Approximate values: calculated results with some random noise added.

If approximate PBE0 is used for Hf on Si's site in beta-Si3N4 (P63/m), the resulting (0/-1) CTL above the VBM is 5.11 eV.
For the (0/-1) CTL above the VBM for N on O's site next to a vacancy of O in monoclinic ZrO2 (P21/c), the approximate HSE06 value is about 4.33 eV.
With the approximate HSE06 functional, the (0/-1) CTL above the VBM for Be on B's site next to O on N's site in h-BN (P63/mmc) (remark: at or just beyond a band edge in HSE06) works out to about 6.24 eV.
In approximate r2SCAN, the (+1/0) CTL above the VBM associated with a pair made of a substitutional carbon impurity at the oxygen site and the potassium interstitial in alpha-quartz SiO<sub>2</sub> is 3.24 eV.
System: a pair made of a substitutional silicon impurity at the hafnium site and a substitutional tungsten impurity at the hafnium site in monoclinic HfO<sub>2</sub> (P2<sub>1</sub>/c); functional: approximate PBE0; (0/-1) CTL above the VBM: 5.13 eV.
In the case of a substitutional fluorine impurity at the oxygen site in magnesium oxide MgO (remark: at or just beyond a band edge in HSE06), the (+1/-1) CTL above the VBM from approximate r2SCAN is 6.2 eV.
Approximate r2SCAN (+1/-1) CTL above the VBM for a pair made of a substitutional sulfur impurity at the oxygen site and the hydrogen interstitial in beta-Ga<sub>2</sub>O<sub>3</sub> (C2/m) (remark: at or just beyond a band edge in HSE06): 3.8 eV.
The table lists the approximate PBE0 (-3/-4) CTL above the VBM for a pair made of a substitutional silicon impurity at the aluminum site and a substitutional zirconium impurity at the aluminum site in sapphire (Al<sub>2</sub>O<sub>3</sub>) (remark: some electrons of Si_Al–Zr_Al(-3) may be the host's own; some electrons of Si_Al–Zr_Al(-4) may be the host's own) as 8.63 eV.
For reference, the approximate HSE06 (0/-1) CTL above the VBM for a pair made of a silicon monovacancy and the fluorine interstitial in zinc blende Si<sub>0.5</sub>Ge<sub>0.5</sub> (ordered mixed crystal) (remark: v_Si–F_i(0) can rearrange into a lower defect; v_Si–F_i(-1) can rearrange into a lower defect) is about 0.82 eV.
The value we adopt for the approximate r2SCAN (+1/0) CTL above the VBM of a pair made of antisite arsenic on the gallium sublattice and a substitutional zinc impurity at the gallium site in gallium arsenide GaAs is about 0.62 eV.
